Surrogate-model predictions for known or invented materials (not first-principles results):

* tetragonal Fe3AlSi2 (No. 123), (111) face: ML-r²SCAN vacuum work function 4.70 eV
* Y4Rh3Ga (P4/mmm): ML-r²SCAN estimated band gap 0.00 eV
* VZn3/InAlP2(001) stack: ML-r2SCAN with HSE06 band edges (remark: this method failed a lab check) n-type SBH 1.12 eV
* amorphous B48Ni29Al15Zr8 oxide: ML-r2SCAN with HSE06's shift (remark: a learned potential made the glass; this method failed a lab check) estimated Tauc optical gap 5.13 eV
* SnTa2O6 (C2/c), (100) surface, from the bulk band edges: ML-r²SCAN ionization potential (IP) 5.25 eV
* triclinic FeTi(AsO4)2 (No. 1): ML-r2SCAN+U G 43.7 GPa
* AgAs3P8Se18O6 (R3): ML-HSE estimated band gap 2.52 eV
* orthorhombic Y6InGa2 (No. 71): ML-r²SCAN G 34.8 GPa